Estimates, from a fitted model

ML-estimated energy gap [electronvolts]
Sr2CrCoO6: 0.88
Te(SO3)2: 3.77
dysprosium sesquiselenide (Dy2Se3): 1.82
Cu1.75Li0.1Zn1.06Sn1.02S4.07: 1.45
Li2CdGeSe4: 2.20
K0.94Rb0.06Br: 7.12
HfCd3Se5: 1.65
MgSe0.5S0.5: 4.67
Mo0.96Lu0.04NCl: 1.78
TiNF: 2.06
Ag2Al2Te3Se: 2.21
La2ZnAs2S7: 2.29
Ca2Ho2O5: 5.63
BaIn2(V2O7)2: 2.46
NaTbN4O12 (C2/c, monoclinic): 4.57
Ga0.87In1.13Se3: 2.11
PrPO3: 5.07
Mo0.75Ti0.25Se2: 0.76
K2AsPdI9: 1.32
CoNb2Se2S4 (C2/m, monoclinic): 0.65
FeKTe2: 0.53
EuZnSi0.7Ge0.3S4: 2.62
TmBr3O9: 5.05
Re0.98W0.02STe: 0.96